We used a machine-learned model to estimate what the named method would give for every value below; these are not calculations or measurements. Some random noise has been added.

With exchange and correlation described by estimated HSE06 hybrid DFT, the pair binding energy for a defect pair in WSe2 monolayer with a single antimony atom replacing W next to an extra sodium atom on the monolayer (remark: all defects neutral) is 2.22 eV.
Going by estimated HSE06 hybrid DFT, the association energy (neutral defects, positive means attraction) for the (S$_{i}$ + Sc$_{i}$) complex in cubic Sc$_2$O$_3$ (Ia$\bar{3}$, No. 206) should be 4.73 eV.
With estimated HSE06 hybrid DFT, the binding energy (positive if they attract) (between neutral defects) for the (V_O–Na_Ga) defect complex in monoclinic InGaZnO4 (P2/m, no. 10, modeled as an ordered alloy) is 4.5 eV.
Going by estimated HSE06 hybrid DFT, the binding energy of the complex (neutral defects, > 0 is attractive) for the Ti_Si–Na_i complex in 3C-silicon carbide (F-43m, no. 216) should be about 1.19 eV.
Modelling Li on Hf's site next to interstitial Sc in monoclinic HfO2 (P21/c) with estimated HSE06 hybrid DFT, one finds that the association energy for neutral defects (> 0 is attractive) is 8.9 eV.
The estimated HSE06 hybrid DFT functional places the binding energy of the complex (neutral pair from neutral constituents, energy cost of separating the pair) for the As_O-S_O associate in tetragonal tin monoxide at 0.0 eV.
Within the estimated HSE06 hybrid DFT approximation, the binding energy E_b (neutral defects, positive if bound) for a vacancy of In next to P on In's site in bixbyite In2O3 (Ia-3) takes the value 3.8 eV.
Method: estimated HSE06 hybrid DFT; property: association energy for neutral defects (energy released on pairing); structure: the Cl–Bi complex (Cl_{O}–Bi_{La}) in hexagonal La2O3 (P-3m1, trigonal); value: about -0.4 eV.
The table lists the estimated HSE06 hybrid DFT binding energy of the complex (neutral pair from neutral constituents, isolated defects minus complex) for the vanadium interstitial next to Cd incorporated on the Hf sublattice in monoclinic HfO₂ as 6.3 eV.
With exchange and correlation described by estimated HSE06 hybrid DFT, the binding energy Eb (neutral defects, positive means attraction) for the complex formed by the fluorine interstitial and the zirconium interstitial in 4H-carborundum is about 2.93 eV.
The association energy (neutral pair from neutral constituents, positive means attraction) for a complex of an aluminum dopant on a tungsten site and interstitial molybdenum in 2H-tungsten disulfide (P6₃/mmc), according to estimated HSE06 hybrid DFT, is 1.6 eV.
Estimated HSE06 hybrid DFT binding energy (positive if they attract) (between neutral defects) for a complex of a Mg substitutional on La and a C substitutional on La in hexagonal La2O3 (P-3m1): 2.2 eV.
What does estimated HSE06 hybrid DFT give for the Eb (neutral pair from neutral constituents, energy released on pairing) of the (V_O–Fe_i) defect complex in α-quartz GeO2 (P3_121)? about 2.2 eV.
The estimated HSE06 hybrid DFT functional places the binding energy E_b (neutral defects, positive if bound) for the Sb–H complex (Sb_O–H_O) in zinc oxide at about 0.17 eV.
Note that the estimated HSE06 hybrid DFT complex binding energy for neutral pair from neutral constituents (isolated defects minus complex) for Br on Te's site next to interstitial Mn in zinc-blende CdTe (F-43m) is 0.6 eV.
This section concerns a Te–Ag defect pair (Te_As–Ag_i) in CuAu-I ordered In0.5Ga0.5As (P-4m2, no. 115, ordered alloy structure), whose Eb (energy cost of separating the pair) for neutral pair from neutral constituents in estimated HSE06 hybrid DFT is 0.14 eV.
